Calculated results with some random noise added

With approximate HSE06, we obtain for an interstitial fluorine atom complexed with a calcium-on-hafnium substitution in m-HfO<sub>2</sub> (remark: Ca_Hf–F_i(-1) can rearrange into a lower defect; the host may rearrange around Ca_Hf–F_i(-1); Ca_Hf–F_i can rearrange into a lower defect; the host may rearrange around Ca_Hf(0); the host may rearrange around F_i(0); F_i can rearrange into a lower defect) a binding energy (positive if they attract) (between neutral defects) of 0.36 eV.